Estimates, from a fitted model

Columns: ML-estimated volume per atom [Å³]; ML-estimated energy of formation [eV per atom]
UNbSb4ClO11 is 16.3, -2.1
ThSiSn is 24, -0.59
ThAsBr is 28, -1.7
PuCuP2S7 is 22, -0.78
AmAs is 26, -1.5
EuThS3 [Pnma] is 25, -2.4
Np4N6O is 13.6, -1.6
ThCo2 is 16.5, -0.25